Approximate values from a learned model for materials that may not exist (not calculations):

ML-HSE predicts that Ba2BeCr8HgS16 [P21] has an electronic dielectric constant of 7.6. ML-r²SCAN gives Sr2LaSbO6 [Pc] an electronic dielectric constant of 3.8. ML-HSE predicts that In₂SiPPbO₈ [Imma, orthorhombic] has an electronic dielectric constant of 3.7. ML-r²SCAN and r²SCAN+rVV10 gives Cs2NpSc2Sn4Ge6Te16 [Cc] an electronic dielectric constant of 14. ML-HSE predicts that SnP₂Se₆ [R3, rhombohedral] has an electronic dielectric constant of 7.6. ML-HSE predicts that La₃ZnCrS₇ [P6₃, hexagonal] has an electronic dielectric constant of 6.4. ML-r²SCANh predicts that Ti₂TeO₆ [P-1, triclinic] has an electronic dielectric constant of 5.4. ML-r²SCAN gives KBaPO4 [Pnma] an electronic dielectric constant of 2.8. ML-r²SCAN+U and HSE06 gives Mn2GaO4 [P2/m] an electronic dielectric constant of 4.6. ML-r²SCAN predicts that Mg₃MoS₆ [R-3, rhombohedral] has an ε_∞ (r2SCAN) of 11. ML-r²SCANh predicts that GdZnBiO4 [P42nm] has an electronic dielectric constant of 4.9. ML-HSE predicts that Fr3InGa8 [P21/c] has an electronic dielectric constant of 15. ML-HSE gives Cu7H10C7N6Cl4 [Pc] an electronic dielectric constant of 3.6. ML-r²SCAN predicts that ZnGa2SnN4 [Pmn21] has an ε_∞ (r2SCAN) of 6.2. ML-r²SCAN gives Ba₆Gd₂W₃O₁₈ [R-3, rhombohedral] an electronic dielectric constant of 4.4. ML-HSE predicts that Cs4CaBi2Cl12 [R-3m] has an electronic dielectric constant of 3.0.